{"formula": "barium ruthenium oxide Ba3Ru2O7", "sg": "I4/mmm, tetragonal", "xc": "ML-DFT-HSE06", "estimated energy band gap [eV]": 0.00}
{"formula": "In2TeSe2", "sg": "R3m, rhombohedral", "xc": "ML-DFT-HSE06", "high-frequency dielectric constant": 8.2}
{"formula": "Cu3Au(111) contact to monolayer WSSe (S side down)", "xc": "ML-r²SCAN+rVV10 with HSE06 band edges", "remark": "this method failed a lab check", "n-type SBH [eV]": 0.47}
{"formula": "Mg3BaGa4As4Te4", "sg": "P2221", "case": "(011) surface", "xc": "ML-DFT-r2SCAN", "ionization potential (IP) [eV]": 5.03}
{"formula": "β-In0.5Al0.5GaO3–β-Ga1.75Al0.25O3 heterointerface, coherently strained to (001)-oriented β-In0.25Ga1.75O3", "xc": "an ML model of a dielectric-dependent hybrid with spin–orbit coupling", "remark": "this method failed a lab check", "band offset CBM(β-Al0.25Ga1.75O3) − CBM(β-Al0.5In0.5GaO3) [eV]": 0.11}
{"formula": "crystalline Zr3Pt electrode on a-HfSiO4", "xc": "ML-DFT-r2SCAN", "remark": "a learned potential made the glass; this method failed a lab check", "effective metal work function [eV]": 3.93}
{"formula": "Cs4Ag2I5Br5", "sg": "Fmmm", "xc": "ML-r²SCAN+rVV10", "electron effective mass [m0]": 0.57}
{"formula": "hexagonal NbN(10-10)/orthorhombic Sr2Ge(001) interface", "xc": "ML-r²SCAN+rVV10 with HSE06 band edges", "remark": "this method failed a lab check", "n-type SBH [eV]": 0.63}